Machine-learning estimates, not calculations

Within estimated r2SCAN+rVV10, a Rh(100) [Fm3̄m]/PtCoO₂(112̄0) [R3̄m] stack is found to have a work of separation W_sep of 3.1 J m-2.

a RbAlF₄(001) [P4/mbm]/Sc₄C₃(100) [I4̄3d] stack was studied in estimated r2SCAN+rVV10, where its work of separation W_sep equals 0.74 J m-2.